Rough figures, taken from calculations and perturbed at random

- monoclinic HfO2, Lu on Hf's site next to Si on Hf's site: approximate HSE06 (remark: some electrons of Lu_Hf–Si_Hf(-2) may be the host's own) reaction energy gain for Lu_Hf(-1) + Si_Hf(-1) → Lu_Hf–Si_Hf(-2) 0.34 eV